Estimated by a model fitted to DFT

Cmcm NiB(111) on Cmcm LaRh(001)
functional: estimated r2SCAN+rVV10
work of interfacial separation: 2.74 J m-2

Cr(110) (Im-3m) on top of As2Se3(010) (P21/c)
functional: estimated r2SCAN+rVV10
remark: this method failed a lab check: work of separation
work of interfacial separation: 2.28 J m-2

TaN(10-10) (P-6m2) on top of HoHg(110) (Pm-3m)
functional: estimated r2SCAN+rVV10
work of interfacial separation: 2.45 J m-2

Pm-3m TiIr3(111) on I4/mcm Pt3Ge(101)
functional: estimated r2SCAN+rVV10
work of interfacial separation: 4.69 J m-2

ThNi2(10-10) (P6/mmm) on top of AlP(110) (F-43m)
functional: estimated r2SCAN+rVV10
remark: this method failed a lab check: work of separation
work of interfacial separation: 3.04 J m-2

P6/mmm HfB2(10-11) on Pm-3m SmRh(111)
functional: estimated r2SCAN+rVV10
work of interfacial separation: 3.55 J m-2

interface between Au(001) and Pt-terminated PtCoO2(0001)
functional: estimated r2SCAN+rVV10
remark: this method has passed no lab check, and failed one on pairs that react
work of separation (WoS): 3.96 J m-2

Rh(100) (Fm-3m) on top of RuB2(001) (Pmmn)
functional: estimated r2SCAN+rVV10
work of interfacial separation: 4.36 J m-2